Neural-network predictions for possibly hypothetical materials (not calculations).

crystal & functional & remark & unrelaxed work of separation [J/m²] \\
\hline
a-SiO2 with a Pb3W metal gate & ML-DFT (r2SCAN) & a learned potential made the glass & 0.07 \\
a-ZrO2 with a crystalline Ir3ZrC4 metal gate & ML-DFT (r2SCAN) & a learned potential made the glass & 2.35 \\